Properties predicted by machine learning for real and hypothetical materials (not simulated directly)

When F-43m ZnTe(111)B on Pnma GeS(100) is calculated with ML-r2SCAN+rVV10 (remark: this method failed a lab check), the work of interfacial separation is 0.4 J/m².

When GaInMgCa in F-43m is calculated with ML-DFT (r2SCAN), the estimated bandgap energy is 0.0 eV.

When HgTlCl3 in Pnma is calculated with ML-r2SCAN+rVV10, the shear elastic modulus is 9 GPa.

We ran ML-r2SCAN with HSE06 band edges on AuZn in contact with GaN(10-10) (remark: this method failed a lab check) and found that its Schottky barrier height for electrons is 1.2 eV.

We ran ML-r2SCAN+rVV10 on PbIn2Cl4 in Pbam and found that its estimated bandgap energy is 2.2 eV.

We ran ML-r2SCAN with HSE06 band edges on Zn vacancy in ZnSn(SO4)3 in R3c (in the growth that favours it most) (remark: further charges may be stable) and found that its E_form (EF at midgap) is 2.4 eV.

We ran ML-r2SCAN+rVV10 on Mg9Bi2Te6 in P-4m2 and found that its ε(0) is 9.

We ran ML-r2SCAN, quasi-harmonic to first order on Zr2Ni in Cmmm and found that its αV/3 at room temperature (r2SCAN) is 9 ×10⁻⁶ K⁻¹.

When MnCd4S5 in R3m is calculated with ML-r2SCAN+rVV10, the shear elastic modulus is 16 GPa.

We ran ML-r2SCAN with HSE06's shift on amorphous Si0.38Ca0.34B0.14La0.14O0.73N0.53 (remark: a learned potential made the glass; this method failed a lab check) and found that its estimated Tauc bandgap Eg is 4.4 eV.

When Sn(100) on CaF2(111) (fluorite structure) is calculated with ML-r2SCAN+rVV10 with HSE06 band edges, the Schottky barrier height for electrons is 3.9 eV.

We ran ML-r2SCAN+rVV10 on TaRuScBa3O4 in P4/nmm and found that its formation energy is -2.5 eV atom⁻¹.